ML estimates for known or invented materials:

With ML-r2SCAN meta-GGA, we obtain for Sc4NIBr4 (C2/m) a phonon-limited resistivity at 300 K of 152 μΩ cm. With ML-r2SCAN meta-GGA, we obtain for tetragonal Ho2BeGe2 (No. 127) a phonon-limited resistivity at 300 K of 36.1 μΩ cm. With ML-r2SCAN meta-GGA, we obtain for monoclinic K3Nb6O16 (No. 12) a phonon-limited resistivity at 300 K of 101 μΩ cm. Calculations on orthorhombic Ag2Ni3Al5 (No. 72) with ML-r2SCAN meta-GGA yield a phonon-limited resistivity at 300 K of 13.1 μΩ cm. Calculations on hexagonal Cu6GaGe (No. 187) with ML-DFT (PBEsol) yield a phonon-limited resistivity at 300 K of 6.4 μΩ cm. With ML-r2SCAN meta-GGA, we obtain for orthorhombic Eu4Y9Zr9Te2Ir3 (No. 69) a phonon-limited resistivity at 300 K of 138 μΩ cm. With ML-r2SCAN meta-GGA, we obtain for hexagonal WRhP2 (No. 194) a phonon-limited resistivity at 300 K of 32.1 μΩ cm. With ML-DFT (PBEsol), we obtain for monoclinic FeNi2Ga3 (No. 5) a phonon-limited resistivity at 300 K of 49 μΩ cm. Calculations on orthorhombic AcSi (No. 63) with ML-r2SCAN meta-GGA yield a phonon-limited resistivity at 300 K of 46.2 μΩ cm. With ML-r2SCAN meta-GGA, we obtain for orthorhombic LaAgZn (No. 44) a phonon-limited resistivity at 300 K of 69 μΩ cm. With ML-DFT (PBEsol), we obtain for cubic In3Ga (No. 221) a phonon-limited resistivity at 300 K of 10.5 μΩ cm. With ML-r2SCAN meta-GGA, we obtain for monoclinic LaPd3Zn9 (No. 12) a phonon-limited resistivity at 300 K of 34.0 μΩ cm. With ML-r2SCAN meta-GGA, we obtain for tetragonal MnRh3Be16Al4 (No. 123) a phonon-limited resistivity at 300 K of 19.9 μΩ cm. With ML-DFT (PBEsol), we obtain for YbCuAs2 (P4/nmm) a phonon-limited resistivity at 300 K of 21.8 μΩ cm. With ML-r2SCAN meta-GGA, we obtain for tetragonal Sr5P3 (No. 123) a phonon-limited resistivity at 300 K of 95 μΩ cm. With ML-r2SCAN meta-GGA, we obtain for monoclinic Ca2PdAlO6 (No. 14) a phonon-limited resistivity at 300 K of 90 μΩ cm. Calculations on orthorhombic ZrPd2Pt5 (No. 69) with ML-PBEsol+SOC yield a phonon-limited resistivity at 300 K of 25.6 μΩ cm. With ML-r2SCAN meta-GGA, we obtain for Ba2Sr6RhIr (P2/m) a phonon-limited resistivity at 300 K of 45.3 μΩ cm. Calculations on tetragonal Li2Rh3As (No. 129) with ML-r2SCAN meta-GGA yield a phonon-limited resistivity at 300 K of 7.9 μΩ cm. With ML-DFT (PBEsol), we obtain for tetragonal RhAl5 (No. 140) a phonon-limited resistivity at 300 K of 47 μΩ cm. Calculations on monoclinic Sc3AgGa3 (No. 12) with ML-r2SCAN meta-GGA yield a phonon-limited resistivity at 300 K of 70 μΩ cm. Calculations on trigonal C12SeS (No. 156) with ML-DFT (PBEsol) yield a phonon-limited resistivity at 300 K of 10.9 μΩ cm. With ML-r2SCAN meta-GGA, we obtain for MgCu4Pt (F-43m) a phonon-limited resistivity at 300 K of 6.8 μΩ cm. Calculations on monoclinic La2RuN3 (No. 15) with ML-DFT (PBEsol) yield a phonon-limited resistivity at 300 K of 162 μΩ cm. Calculations on monoclinic Sc5SeS5 (No. 12) with ML-DFT (PBEsol) yield a phonon-limited resistivity at 300 K of 26.0 μΩ cm. With ML-r2SCAN meta-GGA, we obtain for hexagonal Sc2SnN (No. 194) a phonon-limited resistivity at 300 K of 17.5 μΩ cm. Calculations on tetragonal Sc3AuC (No. 140) with ML-r2SCAN meta-GGA yield a phonon-limited resistivity at 300 K of 84 μΩ cm. Calculations on orthorhombic Y3Se2Rh2 (No. 38) with ML-DFT (PBEsol) yield a phonon-limited resistivity at 300 K of 63 μΩ cm. With ML-PBEsol+SOC, we obtain for orthorhombic LaZnSiSb (No. 35) a phonon-limited resistivity at 300 K of 38.7 μΩ cm. Calculations on monoclinic Ba8P5 (No. 12) with ML-DFT (PBEsol) yield a phonon-limited resistivity at 300 K of 162 μΩ cm. With ML-PBEsol+SOC, we obtain for orthorhombic Ba5Sr4Sn3Pt4 (No. 63) a phonon-limited resistivity at 300 K of 182 μΩ cm. With ML-PBEsol+SOC, we obtain for cubic AuSn2 (No. 225) a phonon-limited resistivity at 300 K of 14.6 μΩ cm.